At the ML-r²SCAN+rVV10 level, Al₄Ga₂Se₁₅ [C2/c, monoclinic] shows a bulk modulus of 23 GPa. At the ML-r²SCAN+U level, Au₄MoO₄ [Pca2₁, orthorhombic] shows a bulk modulus of 61 GPa. At the ML-r²SCAN+U level, Zn3Mo2O9 [P-1] shows a bulk modulus of 56 GPa. According to ML-r²SCAN, Nb₂Se₂O₁₁ [P2₁/c, monoclinic] has a bulk modulus of 48 GPa. According to ML-r²SCAN+rVV10, ordered Zn₀.₇₅Cd₀.₂₅Te [Pmn2₁, orthorhombic] has a bulk modulus of 49 GPa. According to ML-r²SCAN, Li₂AuGe₂ [I4₁/amd, tetragonal] has a bulk modulus of 64 GPa. At the ML-r²SCAN level, Gd₂Ni₂Mg [Cmmm, orthorhombic] shows a bulk modulus of 66 GPa. At the ML-r²SCAN level, CaTiUO₆ [P312, trigonal] shows a bulk modulus of 109 GPa. At the ML-r²SCAN+rVV10 level, ZrTeAs [Cmcm, orthorhombic] shows a bulk modulus of 62 GPa. According to ML-r²SCAN, InSc₈SiS₁₀ [P1, triclinic] has a bulk modulus of 66 GPa. At the ML-r²SCAN level, Ti4VGa3 [I4/mcm] shows a bulk modulus of 127 GPa. According to ML-r²SCAN, Cu₁₂ZnBi₂GeS₁₆ [I-42m, tetragonal] has a bulk modulus of 79 GPa.